{"compound": "tetragonal CsZr₁₁Na₃Sb₂", "space_group": "P4/mmm, No. 123", "method": "ML-r2SCAN", "Young's modulus [GPa]": 54}
{"compound": "LaKO3", "space_group": "Pbcm", "method": "ML-r2SCAN", "widest phonon gap [cm-1]": 308}
{"compound": "orthorhombic Be₃ZnSe₇", "space_group": "Pbam, No. 55", "method": "ML-rev-vdW-DF2", "net magnetic moment [μB per atom]": 0.000}
{"compound": "cubic ZrV₂W", "space_group": "F-43m, No. 216", "method": "ML-r2SCAN", "interband ε2 (1.25 eV)": 31.8}
{"compound": "monoclinic Hf₂Mg₃In₆P", "space_group": "P2₁, No. 4", "method": "ML-r2SCAN+rVV10", "bulk over shear modulus": 2.02}
{"compound": "orthorhombic CsTi₃₅Zn₇In₁₆", "space_group": "Imma, No. 74", "method": "ML-r2SCAN", "net magnetic moment [μB per atom]": 0.001}
{"compound": "ZnTa2O6", "space_group": "P42/mnm", "system": "W on Ta's site", "method": "ML-HSE06", "remark": "further charges may be stable", "transition level below conduction band (+1/0) [eV]": 1.31}
{"compound": "orthorhombic Tm(CO₃)Cl", "space_group": "Pnma, No. 62", "system": "(001) surface plane", "method": "ML-r2SCAN", "remark": "4f levels left out", "predicted gap at face [eV]": 5.21}
{"compound": "FrBrF4", "space_group": "Immm", "method": "ML-r2SCAN shifted to the HSE06 gap", "refractive index at 589 nm": 1.67}
{"compound": "orthorhombic SiYCo₂", "space_group": "Amm2, No. 38", "method": "ML-r2SCAN", "elastic constant (C33) [GPa]": 170}
{"compound": "tetragonal TiPtW₂Sb₂", "space_group": "I4mm, No. 107", "method": "ML-r2SCAN", "volume [Å³ per atom]": 19.3}
{"compound": "CuIn3Se5", "space_group": "P3112", "method": "ML-r2SCAN+rVV10 shifted to the HSE06 gap", "onset of direct absorption at 1 per μm [eV]": 1.14}